Approximate values from a learned model for known or invented materials (not calculations)

[ML-HSE06] Cs2LiTi6N9 [P-3m1]: formation energy = -1.3 eV/atom
[ML-r²SCAN+rVV10] K4SbAuBr8O4 [P2_1]: predicted band gap = 1.6 eV
[ML-BEEF-vdW, on RPBE's structures] (001) SrFeAsO surface [P4/nmm]: adsorption energy of CO by BEEF-vdW = -0.6 eV
[ML-r²SCAN] NbRh3 deposited on ZnTe(001): interface energy = 1.0 J/m²
[ML-r²SCAN+rVV10 with HSE06 band edges] hexagonal Ti2AlC(0001) on top of tetragonal Sr3Ti2O7(001) (remark: this method failed a lab check): electron barrier = -0.1 eV
[ML-r²SCAN] (102) LaBiCu2O2S2 surface [P4mm]: surface energy = 0.6 J/m2
[ML-r²SCAN with HSE06 band edges] Cs2C2O4 [P21/c], N on O's site (remark: further charges may be stable): transition level above valence band (0/-1) = 3.1 eV
[ML-r²SCAN] Cs2PdH2 [I4/mmm]: electron effective mass = 0.6 m_e
[ML-r²SCAN] CaCo2Ge2 [I4/mmm]: shear modulus = 67 GPa
[ML-r²SCAN] (001) La4Zn2N surface [C2/m]: surface energy = 0.7 J/m2
[ML-r²SCAN and HSE06] Sc2MoO6 [P2/c]: electronic permittivity = 5.0
[ML-r²SCAN] MgSb2 [I4_122]: electron effective mass = 0.19 m_e
[ML-r²SCAN+rVV10] monolayer ZrS2 on a 1T-TaS2 electrode: unrelaxed work of separation = 0.3 J/m²
[ML-r²SCAN] (001) ScTiNbIr2 surface [I-4m2]: work function = 3.5 eV
[ML-r²SCAN] CdBeO2 [Pna2_1]: shear modulus = 60 GPa
[ML-r²SCAN+rVV10 with HSE06 band edges] orthorhombic Sc2S3(001)/C-type Lu2O3(100) heterojunction: valence offset (film less substrate) = 2.0 eV